## Al3Ru (Fm-3m), (1 1 1) face
ML-DFT (r2SCAN) results
surface energy γ: 1.12 J/m^2

## Sc8PdIn3 (P63mc), (10-10) surface
ML-DFT-PBEsol results
surface energy γ: 1.38 J/m^2

## AgBa2TiO6 (Fm-3m), (1 1 0) face
ML-DFT (r2SCAN) results
surface energy γ: 0.84 J/m^2

## Ca2CoSi (Fmm2), (0 1 0) face
ML-DFT (r2SCAN) results
surface energy γ: 0.55 J/m^2

## CaCu2S2 (I41/amd), (1 1 2) face
ML-r2SCAN+rVV10 results
surface energy γ: 0.69 J/m^2

## Ga12Si4Ag3Ir (R-3m), (0001) surface
ML-DFT (r2SCAN) results
surface energy γ: 0.69 J/m^2

## CaFeB (P4/nmm), (1 0 0) face
ML-DFT (r2SCAN) results
surface energy γ: 1.21 J/m^2

## Re4Sb3Ru4Rh (P42nm), (100) surface
ML-DFT (r2SCAN) results
surface energy γ: 1.76 J/m^2

## K2ScAlHg2P3 (P6/mmm), (20-21) face
ML-r2SCAN+rVV10 results
surface energy γ: 0.55 J/m^2

## Na8ZnCd3Te8 (Pnma), (0 1 1) face
ML-r2SCAN+rVV10 results
surface energy γ: 0.37 J/m^2

## Sr12MgAg6 (Im-3), (1 1 0) face
ML-DFT (r2SCAN) results
surface energy γ: 0.47 J/m^2

## Na4Li2WNiAs4 (I222), (0 1 0) face
ML-r2SCAN+rVV10 results
surface energy γ: 0.51 J/m^2